* Cs₂UTlBO₇ [C2/m]: ML-DFT-HSE06 predicted energy band gap 3.36 eV
* P63/mmc Ti(10-11) on Cmce LaOS(201): ML-r²SCAN+rVV10 (remark: this method failed a lab check) work of separation 3.68 J/m^2
* Mg₃Al on an a-Al₂O₃ substrate: ML-DFT-r2SCAN (remark: a learned potential made the glass) W_sep (unrelaxed) 1.63 J/m^2
* Y2Cu3Ni4AgSb6O20 [P21/c]: ML-r²SCAN+U effective mass of electrons 1.99 mₑ
* InₓGa₁₋ₓAs (x = 0.8125)–InAs₀.₁₂₅P₀.₅Sb₀.₃₇₅ heterointerface, strained to GaAs (001): ML-HSE06 + spin-orbit coupling (remark: this method failed a lab check) ΔE_c (InAs₀.₁₂₅P₀.₅Sb₀.₃₇₅ relative to In₀.₈₁₂₅Ga₀.₁₈₇₅As) 0.28 eV
* InAs0.4375P0.5625/In0.875Ga0.125As0.875Sb0.125 on In0.375Al0.625Sb(001): ML-HSE06 + spin-orbit coupling (remark: this method failed a lab check) ΔE_v (InAs₀.₄₃₇₅P₀.₅₆₂₅ relative to In₀.₈₇₅Ga₀.₁₂₅As₀.₈₇₅Sb₀.₁₂₅) -0.21 eV
* Ca(111) on Hf-ended SrHfO3(010) (orthorhombic perovskite structure): ML-r²SCAN+rVV10 (remark: this method failed a lab check) work of separation 1.48 J/m^2
* non-crystalline 58SiO₂·28.4SrO·13.6Y₂O₃: an ML model of a learned potential density ρ 3.64 g/cm³
* Fm-3m K2Pt(111) on Fm-3m KCl(110): ML-r²SCAN+rVV10 (remark: this method failed a lab check) work of separation 0.28 J/m^2
* Sn₁₀Ge₅Ir₁₂ [Pmma]: ML-DFT-r2SCAN unscreened plasma frequency 3.47 eV
* YSb/InGaP₂ (110) Schottky contact: ML-DFT-r2SCAN specific interface energy γ_i 0.12 J/m^2
* C₁₀H₂₃NO₄ [P-1]: ML-r²SCAN+rVV10 shear elastic modulus 6.4 GPa